Properties predicted by machine learning for possibly hypothetical materials

compound & symmetry & system & method & remark & result \\
\hline
Cs$_3$Cu$_2$Br$_6$ & No. 139 & - & ML-DFT-r2SCAN & - & estimated bandgap energy 0.0 eV \\
NaTlF$_4$ & No. 152 & - & ML-DFT-r2SCAN & without LO-TO splitting & highest phonon wavenumber at q = 0 (without LO–TO splitting) 455 cm⁻¹ \\
TiTc(110) grown on Ta$_2$C(01-11) & - & - & ML-r2SCAN+rVV10 & this method failed a lab check & work of separation 4.7 J m-2 \\
Be3Al4Ga2Te2Se4 & P-1 & temperature: 300 & ML-r2SCAN+rVV10 & - & κ$_L$ (avg., isotopically pure, 300 K, r2SCAN-BTE) 11 W m⁻¹ K⁻¹ \\
ErPt3 on Ge(110) & - & - & ML-DFT-r2SCAN & - & interface energy 0.2 J m-2 \\
Pb$_2$PoO$_5$ & No. 12 & - & ML-r2SCAN+rVV10 & - & E$_{form}$ -1.1 eV atom⁻¹ \\
Al6SiS5 & C2/m & - & ML-DFT-r2SCAN & - & ω$_p$ 3.3 eV \\
AlO(OH) & P2/c & (11-1) surface & ML-DFT-r2SCAN & - & surface energy σ 0.9 J m-2 \\
CsTlTe$_2$ & No. 15 & (001)-oriented surface & ML-r2SCAN+rVV10 & - & surface energy σ 0.2 J m-2 \\
amorphous Sn$_{0.7}$Si$_{0.3}$O$_2$/InP & - & - & ML-r2SCAN with hybrid band edges & a learned potential made the glass; this method failed a lab check & CBO (Sn$_{0.7}$Si$_{0.3}$O$_2$ relative to InP) 0.2 eV \\
NaTh$_2$In$_2$As$_3$O$_{15}$ & No. 111 & (110)-oriented surface & ML-DFT-r2SCAN & - & E$_{vac}$ − E$_{VBM}$ 6.8 eV \\
Na$_2$PbNpF$_8$ & No. 47 & - & ML-DFT-HSE06 & - & estimated bandgap energy 3.6 eV \\
Ba$_2$Fe$_4$Ge$_2$Se$_9$S$_3$ & No. 2 & (001)-oriented surface & ML-RPBE & - & O adsorption energy (RPBE) 1.5 eV \\
crystalline ZrW on amorphous HfSiO4 with 2 O/nm² between them & - & - & ML-DFT-r2SCAN & a learned potential made the glass; this method failed a lab check & effective work function (EWF) 4.0 eV \\
Ta$_4$Co$_4$Si$_7$ & No. 139 & - & ML-DFT-r2SCAN & - & compression modulus 240 GPa \\
amorphous Sc64La29Sb7 oxide & - & - & ML-DFT-HSE06 & a learned potential made the glass & estimated energy gap including band tails 4.8 eV \\